Machine-learning estimates, not calculations

When N_i-B_Zr in ordered Hf0.5Zr0.5O2 (Pc, monoclinic) (alloy with ordered site occupancy) is calculated with estimated HSE06 (remark: shallow levels aren't counted), the transition level above valence band (+1/0) is 2.62 eV.
We ran ML-HSE06 on Se_C-N_C in 3C-carborundum (remark: shallow levels aren't counted) and found that its transition level above valence band (+2/+1) is 1.88 eV.